{"formula": "Ta3Sr on amorphous HfSiO4", "xc": "ML-DFT (r2SCAN)", "remark": "a learned potential made the glass; this method failed a lab check", "effective work function [eV]": 3.65}
{"formula": "film of SnPb on a-ZrO2, with 2 interfacial O atoms per nm²", "xc": "ML-DFT (r2SCAN)", "remark": "a learned potential made the glass; this method failed a lab check", "effective work function [eV]": 4.43}
{"formula": "CuSi on amorphous HfO2", "xc": "ML-DFT (r2SCAN)", "remark": "a learned potential made the glass; this method failed a lab check", "effective work function [eV]": 3.93}
{"formula": "film of Si3Nb on a-ZrO2", "xc": "ML-DFT (r2SCAN)", "remark": "a learned potential made the glass; this method failed a lab check", "effective work function [eV]": 3.92}